| Crystal | Space group | Method | Remark | Result |
|---|---|---|---|---|
| trigonal BiSiS3 | P-31m | ML-r2SCAN+rVV10 | - | C13 13 GPa |
| Tm6Fe2Pd | Immm | ML-DFT (r2SCAN) | 4f moments left out | spin polarization of the current 14 % |